Estimated by a model fitted to DFT

[ML-estimated r2SCAN+rVV10] La(001)–MgB-terminated MgB2(10−14) interface (remark: this method has passed no lab check, and failed one on pairs that react): work of separation = 2.39 J/m²